Estimates for ideal, clean interfaces

formula; method; remark; result
P21/m Pt6Si5(001) on P63mc CuI(10-10); estimated r2SCAN+rVV10; this method failed a lab check: work of separation; work of separation (WoS) 1.2 J/m^2
LuTaO4(010) [P2/c] grown on SrWO4(112) [I41/a]; estimated r2SCAN+rVV10; -; work of separation (WoS) 1.1 J/m^2
Cmcm HfSi2(021) on Fm-3m LaMg3(110); estimated r2SCAN+rVV10; -; work of separation (WoS) 2.5 J/m^2
NbN(10-10) [P-6m2] grown on W2B(101) [I4/mcm]; estimated r2SCAN+rVV10; -; work of separation (WoS) 3.6 J/m^2
Bi2Ir2O7(111) [Fd-3m] grown on FeAl6(001) [Cmcm]; estimated r2SCAN+rVV10; -; work of separation (WoS) 3.3 J/m^2
Pm-3m SrTl(100) on F-43m AlAs(100); estimated r2SCAN+rVV10; this method failed a lab check: work of separation; work of separation (WoS) 1.9 J/m^2
Na2Se(110) [Fm-3m] grown on Rb2PtCl6(110) [Fm-3m]; estimated r2SCAN+rVV10; -; work of separation (WoS) 0.3 J/m^2
F-43m CdS(111)A on P63/mmc Li3As(0001); estimated r2SCAN+rVV10; -; work of separation (WoS) 1.3 J/m^2
Fm-3m ScAs(100) on C2/m Ni3Sn4(100); estimated r2SCAN+rVV10; -; work of separation (WoS) 2 J/m^2
MoN(10-10) [P63mc] grown on CrB4(101) [Pnnm]; estimated r2SCAN+rVV10; -; work of separation (WoS) 4.2 J/m^2
P-1 Ca2V2O7(001) on P312 SrGeTeO6(0001); estimated r2SCAN+rVV10; -; work of separation (WoS) 0.7 J/m^2
FeCo(110) [Pm-3m] grown on La10Si8O3(10-10) [P6/mmm]; estimated r2SCAN+rVV10; -; work of separation (WoS) 3 J/m^2
MgV2O6(10-1) [C2/m] grown on MgTiO3(0001) [R-3]; estimated r2SCAN+rVV10; -; work of separation (WoS) 0.7 J/m^2
Im-3m Nb(110) on P4/mbm Hf3Si2(100); estimated r2SCAN+rVV10; -; work of separation (WoS) 3.8 J/m^2
Ca(110) [Fm-3m] grown on ZnS(110) [F-43m]; estimated r2SCAN+rVV10; this method failed a lab check: work of separation; work of separation (WoS) 1.7 J/m^2
KErTe2(10-14) [R-3m] grown on Li3Sb(110) [Fm-3m]; estimated r2SCAN+rVV10; -; work of separation (WoS) 0.7 J/m^2
Au(111) on top of WO2(111); estimated r2SCAN+rVV10; this method has passed no lab check, and failed one on pairs that react; interfacial cleavage energy 1.3 J/m^2
Os(0001) on top of LaPO4(010); estimated r2SCAN+rVV10; this method failed a lab check: a work of adhesion's change between two substrates; interfacial cleavage energy 0.7 J/m^2
Nb3Sn(111) [Pm-3n] grown on Be(10-10) [P63/mmc]; estimated r2SCAN+rVV10; -; work of separation (WoS) 3.8 J/m^2
F-43m ZnTe(100) on F-43m CuI(110); estimated r2SCAN+rVV10; -; work of separation (WoS) 0.2 J/m^2
LaRu2(110) [Fd-3m] grown on ZrRu(110) [Pm-3m]; estimated r2SCAN+rVV10; -; work of separation (WoS) 3.7 J/m^2
V2C(110) [Pbcn] grown on PdCoO2(0001) [R-3m]; estimated r2SCAN+rVV10; -; work of separation (WoS) 5.7 J/m^2
AgCd2GaS4(100) [Pmn21] grown on BiPO4(10-10) [P3121]; estimated r2SCAN+rVV10; -; work of separation (WoS) 0.9 J/m^2
Ir2Si(010) [Pnma] grown on Ti6Ge5(010) [Ibam]; estimated r2SCAN+rVV10; -; work of separation (WoS) 3.9 J/m^2
PaAs(100) [Fm-3m] grown on SrHg(111) [Pm-3m]; estimated r2SCAN+rVV10; -; work of separation (WoS) 1.2 J/m^2
Cu2SnTe3(101) [Imm2] grown on CoPt(100) [P4/mmm]; estimated r2SCAN+rVV10; -; work of separation (WoS) 2.6 J/m^2
Pb(110) [Fm-3m] grown on ScNiSb(110) [F-43m]; estimated r2SCAN+rVV10; this method failed a lab check: work of separation; work of separation (WoS) 1.4 J/m^2
Mo2N(101) [I41/amd] grown on Na(110) [Im-3m]; estimated r2SCAN+rVV10; -; work of separation (WoS) 1.4 J/m^2
FeRh(100) [Pm-3m] grown on KHoS2(10-14) [R-3m]; estimated r2SCAN+rVV10; this method failed a lab check: work of separation; work of separation (WoS) 1.8 J/m^2
SiO2(10-10) [P3221] grown on Lu2Sn2O7(110) [Fd-3m]; estimated r2SCAN+rVV10; -; work of separation (WoS) 2.1 J/m^2
NbPd3(101) [I4/mmm] grown on Pd13Te3(111) [Fd-3m]; estimated r2SCAN+rVV10; -; work of separation (WoS) 4.8 J/m^2
FePt(100) [P4/mmm] grown on ZrB2(0001) [P6/mmm]; estimated r2SCAN+rVV10; -; work of separation (WoS) 4.9 J/m^2